Machine-learning estimates, not calculations

Formula	Theory	Remark	Result
orthorhombic Mo2C(010) grown on cubic Ni3Si(110)	surrogate r2SCAN+rVV10	-	work of separation per unit area 5.05 J m-2
P42/nmc Nb4O5(201) on Fm-3m Co2MnSi(111)	surrogate r2SCAN+rVV10	-	work of separation per unit area 2.91 J m-2
Ir(001)/YVO4(110)	surrogate r2SCAN+rVV10	this method failed a lab check: a work of adhesion's change between two substrates	interface separation energy 1.31 J m-2
cubic ScN(100) grown on tetragonal SnO2(100)	surrogate r2SCAN+rVV10	-	work of separation per unit area 1.56 J m-2
cubic Pt(100) grown on tetragonal NbRu(101)	surrogate r2SCAN+rVV10	-	work of separation per unit area 5.47 J m-2
Pt3Sn(111)/β-gallia-structured Ga2O3(010)	surrogate r2SCAN+rVV10	this method failed a lab check: a work of adhesion's change between two substrates	interface separation energy 1.68 J m-2
tetragonal Nb5Te4(110) grown on cubic SrO(100)	surrogate r2SCAN+rVV10	this method failed a lab check: work of separation	work of separation per unit area 0.4 J m-2
tetragonal BaO2(110) grown on orthorhombic Ba2ZnSb2(110)	surrogate r2SCAN+rVV10	-	work of separation per unit area 0.51 J m-2
cubic InP(100) grown on cubic LiZnP(110)	surrogate r2SCAN+rVV10	-	work of separation per unit area 0.81 J m-2
cubic Pt(111) grown on rhombohedral MgTiO3(01-12)	surrogate r2SCAN+rVV10	this method failed a lab check: work of separation	work of separation per unit area 1.64 J m-2
I4/mmm SrO2(001) on P4/nmm CaHI(001)	surrogate r2SCAN+rVV10	-	work of separation per unit area 0.22 J m-2
W(110) [Im-3m] grown on rhombohedral BiFeO3(11-20)	surrogate r2SCAN+rVV10	this method failed a lab check: work of separation	work of separation per unit area 3.27 J m-2
cubic Pd(100) grown on tetragonal Pb2ZrTiO6(110) [perovskite (100)]	surrogate r2SCAN+rVV10	this method failed a lab check: work of separation	work of separation per unit area 1.44 J m-2
cubic Si(110) grown on orthorhombic CaZrO3(010)	surrogate r2SCAN+rVV10	-	work of separation per unit area 1.55 J m-2
cubic YNi2(110) grown on rhombohedral GeTe(11-20)	surrogate r2SCAN+rVV10	this method failed a lab check: work of separation	work of separation per unit area 2.49 J m-2
tetragonal RuO2(101) grown on orthorhombic NbB(010)	surrogate r2SCAN+rVV10	-	work of separation per unit area 4.62 J m-2
trigonal CaCd2Sb2(0001) grown on TiO2(101) [P42/mnm]	surrogate r2SCAN+rVV10	-	work of separation per unit area 0.51 J m-2
cubic K(110) grown on tetragonal ZnSnAs2(110)	surrogate r2SCAN+rVV10	this method failed a lab check: work of separation	work of separation per unit area 1.25 J m-2
cubic YNiSb(100) grown on tetragonal MgF2(110)	surrogate r2SCAN+rVV10	-	work of separation per unit area 0.76 J m-2
trigonal PtTe2(0001) grown on orthorhombic Co2Si(001)	surrogate r2SCAN+rVV10	-	work of separation per unit area 1.63 J m-2
cubic FeNi3(110) grown on rhombohedral BaTiO3(11-20)	surrogate r2SCAN+rVV10	this method failed a lab check: work of separation	work of separation per unit area 1.55 J m-2
Pnma CsPbBr3(010) on Fm-3m RbI(100)	surrogate r2SCAN+rVV10	-	work of separation per unit area 0.28 J m-2
R32 Ga7Te10(01-12) on Fm-3m K2SnCl6(110)	surrogate r2SCAN+rVV10	-	work of separation per unit area 0.31 J m-2
Im-3m Li(110) on Ibam Ba2ZnAs2(110)	surrogate r2SCAN+rVV10	this method failed a lab check: work of separation	work of separation per unit area 0.8 J m-2